{"compound": "amorphous Ni87N13", "method": "ML-r2SCAN", "remark": "a learned potential made the glass; the modulus is about 15% above a fully relaxed glass's", "Young's modulus [GPa]": 121}
{"compound": "SiO2–Al2O3–ZnO glass (58.3 mol% SiO2, 14.3 mol% Al2O3, 27.4 mol% ZnO)", "method": "ML-r²SCAN with HSE06's shift", "remark": "a learned potential made the glass; this method failed a lab check", "estimated Tauc gap [eV]": 4.87}